Within ML-r2SCAN with HSE06 band edges, a GdSi/ZnSe(001) stack (remark: this method failed a lab check; 4f levels left out) is found to have an n-SBH of 0.68 eV.
Within ML-r2SCAN with HSE06 band edges, OsB2 on O-terminated diamond(001) (remark: this method failed a lab check) is found to have an n-SBH of 3.17 eV.
Within ML-r2SCAN with HSE06 band edges, Mo3Si on 3C-SiC(001) (remark: this method failed a lab check) is found to have an n-SBH of 0.51 eV.
Within ML-r2SCAN with HSE06 band edges, a Fe3Ga/GaN(10-10) stack (remark: this method failed a lab check) is found to have an n-SBH of 1.08 eV.
Within ML-r2SCAN with HSE06 band edges, TaPt3 on SiGe(110) (remark: this method failed a lab check) is found to have an n-SBH of 0.75 eV.
Within ML-r2SCAN with HSE06 band edges, ZrN on c-BN(110) (remark: this method failed a lab check) is found to have an n-SBH of 2.78 eV.
a TaB/AlGaAs2(110) stack was studied in ML-r2SCAN with HSE06 band edges (remark: this method failed a lab check), where its n-SBH equals 0.75 eV.
an IrGa/Ga2AsP(001) stack was studied in ML-r2SCAN with HSE06 band edges (remark: this method failed a lab check), where its n-SBH equals 1.09 eV.
an Y5Si3/InP(110) stack was studied in ML-r2SCAN with HSE06 band edges (remark: this method failed a lab check), where its n-SBH equals 0.19 eV.
Within ML-r2SCAN with HSE06 band edges, ScFe2 on SiGe(110) (remark: this method failed a lab check) is found to have an n-SBH of 0.51 eV.
Within ML-r2SCAN with HSE06 band edges, an ErPt3/4H-SiC(000-1) stack (remark: this method failed a lab check; 4f levels left out) is found to have an n-SBH of 1.17 eV.
Within ML-r2SCAN with HSE06 band edges, a Pt3In/Si(100) stack, with interfacial Se (remark: this method failed a lab check) is found to have an n-SBH of 0.48 eV.
WN on 4H-SiC(000-1) was studied in ML-r2SCAN with HSE06 band edges (remark: this method failed a lab check), where its n-SBH equals 1.29 eV.
Within ML-r2SCAN with HSE06 band edges, a Nb3Ir/GaAs(110) stack (remark: this method failed a lab check) is found to have an n-SBH of 0.53 eV.
ErS on diamond(111) was studied in ML-r2SCAN with HSE06 band edges (remark: this method failed a lab check; 4f levels left out), where its n-SBH equals 4.31 eV.
Within ML-r2SCAN with HSE06 band edges, a CuGa2/BP(110) stack (remark: this method failed a lab check) is found to have an n-SBH of 1.47 eV.